Estimates for ideal, clean interfaces

{"formula": "interface between Mo (110) and CoSi2 (110) (fluorite structure)", "xc": "estimated r2SCAN+rVV10", "remark": "this method has passed no lab check, and failed one on pairs that react", "reversible work per unit area to separate the interface into two free surfaces [J/m²]": 4.4}
{"formula": "Ti5Te4 (100) deposited on ScB2 (10-11)", "xc": "estimated r2SCAN+rVV10", "work per unit area to separate the interface into two free surfaces [J/m²]": 1}
{"formula": "hexagonal CdSe (0001)A deposited on cubic CdS (111)A", "xc": "estimated r2SCAN+rVV10", "work per unit area to separate the interface into two free surfaces [J/m²]": 1.1}
{"formula": "Sr2In2O5 (100) deposited on tetragonal GeO2 (110)", "xc": "estimated r2SCAN+rVV10", "work per unit area to separate the interface into two free surfaces [J/m²]": 1.9}
{"formula": "Mo3Al2C (100) deposited on PbS (100)", "xc": "estimated r2SCAN+rVV10", "remark": "this method failed a lab check: work of separation", "work per unit area to separate the interface into two free surfaces [J/m²]": 1.8}
{"formula": "Fm-3m NbN(100) on P63/mmc Ti2InN(0001)", "xc": "estimated r2SCAN+rVV10", "work per unit area to separate the interface into two free surfaces [J/m²]": 3.7}
{"formula": "HfRu (111) deposited on TiGe2 (111)", "xc": "estimated r2SCAN+rVV10", "work per unit area to separate the interface into two free surfaces [J/m²]": 4.2}
{"formula": "interface between CuZn (110) and Ta2O5 (100) (B-type pentoxide structure)", "xc": "estimated r2SCAN+rVV10", "remark": "this method failed a lab check: a work of adhesion's change between two substrates", "reversible work per unit area to separate the interface into two free surfaces [J/m²]": 0.8}
{"formula": "TiRu (100) deposited on TaON (11-1)", "xc": "estimated r2SCAN+rVV10", "remark": "this method failed a lab check: work of separation", "work per unit area to separate the interface into two free surfaces [J/m²]": 3.2}
{"formula": "P4/mmm K2PtCl4(100) on I4/mcm TlSe(100)", "xc": "estimated r2SCAN+rVV10", "work per unit area to separate the interface into two free surfaces [J/m²]": 0.2}
{"formula": "P63/mmc AuSn(0001) on F-43m BAs(111)B", "xc": "estimated r2SCAN+rVV10", "remark": "this method failed a lab check: work of separation", "work per unit area to separate the interface into two free surfaces [J/m²]": 1.4}
{"formula": "P63/mmc Os(10-10) on I-42m Cu2ZnSiTe4(001)", "xc": "estimated r2SCAN+rVV10", "remark": "this method failed a lab check: work of separation", "work per unit area to separate the interface into two free surfaces [J/m²]": 2}